Estimates only: a machine-learned model predicted what each named method would give, and no value below is a calculation or measurement. Some random noise has been added.

The estimated r²SCAN prediction for the segregation energy (energy change on moving the dopant from inside the semiconductor to its most stable interface site) of Ga on the Ge sublattice at the interface of Ge(110) with an overlayer of Nb₂AlC (remark: an idealized interface) is -0.9 eV.
The entry for the C interstitial at the buried interface of Pt₂Si-covered Si(111) (remark: an idealized interface) records the estimated r²SCAN segregation energy as about -0.36 eV.
Turning to a single F interstitial at the interface between ScCo and SiGe(001) (remark: an idealized interface), the estimated r²SCAN minimum segregation energy (interface minus semiconductor interior, at the most favourable site) amounts to -1.8 eV.
Entry for S at a site normally held by Si located at the Si(110)/CuS₂ (relaxed from COD 9000742) boundary (remark: an idealized interface): estimated r²SCAN best-site segregation energy (interface minus semiconductor interior) = -1.41 eV.
Density functional theory with estimated r²SCAN puts the segregation energy (negative when the best interface site is more stable than a site inside the semiconductor) for a single Mn interstitial at an interface site in the WNi₄/Si(110) stack (remark: an idealized interface) at -2.2 eV.
The estimated r²SCAN value of the segregation energy (negative when the best interface site is more stable than a site inside the semiconductor) for a single Ti interstitial at the interface of Ni₂Si (Co2Si type) on SiGe(001) (remark: an idealized interface) is -2.4 eV.
Note on the C interstitial at the interface that Si(001) forms with LaCu₂ (remark: an idealized interface): dopant segregation energy with estimated r²SCAN is about -3.5 eV.
Based on estimated r²SCAN, the segregation energy (final minus initial energy as the dopant leaves the semiconductor interior for the best interface site) for an interstitial Cr atom at the interface of Al on Si(110) (remark: an idealized interface) is estimated at -1.5 eV.
The estimated r²SCAN dopant segregation energy (best interface site relative to the semiconductor interior, negative if the interface is preferred) for Ga occupying one Si site at the Si(110) face beneath a layer of AuSn (remark: an idealized interface) is -0.46 eV.
We consider Nb at an interstitial site at the interface that SiGe(001) forms with HfGe (FeB type) (remark: an idealized interface), for which the estimated r²SCAN segregation energy (final minus initial energy as the dopant leaves the semiconductor interior for the best interface site) is -2.3 eV.
The estimated r²SCAN number for the best-site segregation energy of one Cu atom in an interstitial position at the Si(111) face beneath a layer of Os (hcp) (remark: an idealized interface) is -1.1 eV.
The estimated r²SCAN functional places the dopant segregation energy (positive if the dopant prefers the semiconductor interior to every interface site) for C at a site normally held by Si at the NiGa/Si(001) interface (remark: an idealized interface) at -0.62 eV.
With exchange and correlation described by estimated r²SCAN, the segregation energy (best interface site versus semiconductor bulk, negative values favour pile-up) for substitutional Bi on the Si site at the boundary between SiGe(001) and a film of La₀.₉Ga₀.₁O₁.₅ (remark: an idealized interface; a learned potential made the glass) is 0.0 eV.
The predicted bulk-to-interface segregation energy for the TiCu₂Al/Si(111) interface with Sn at a site normally held by Si (remark: an idealized interface), using estimated r²SCAN, is -0.46 eV.
For one Cr atom in an interstitial position at the HfOs (relaxed from COD 1523505)/Si(110) interface (remark: an idealized interface), the interface segregation energy (referenced to the dopant inside the semiconductor, negative if the best interface site attracts it) expected from estimated r²SCAN is -2.7 eV.
For a system consisting of a single Mg atom replacing Si at the boundary between Si(110) and a film of ErSb (remark: an idealized interface), the estimated r²SCAN interface segregation energy (lowest-energy interface site minus semiconductor bulk site) is -2.1 eV.
